Sr$_{2}$C$_{3}$ (C2/m), Pm replacing Sr by ML-r2SCAN with HSE06 band edges (remark: further charges may be stable; 4f levels left out) → transition level ε(+/0) measured from the VBM 1.69 eV
Zn$_{2}$HgMgSe$_{4}$ (I$\bar{4}$2m), Al replacing Zn, at the chemical potential limit most favorable to the defect by ML-r2SCAN+rVV10 with HSE06 band edges (remark: further charges may be stable) → defect formation energy at mid-gap -0.12 eV
Al$_{2}$Cu$_{2}$Te$_{3}$Se (C2), Cu-site vacancy by ML-HSE06 hybrid DFT (remark: further charges may be stable) → transition level ε(0/-) measured from the VBM 0.05 eV
Zn$_{7}$Li$_{2}$ (R$\bar{3}$m) by ML-r2SCAN meta-GGA → estimated energy gap 0.00 eV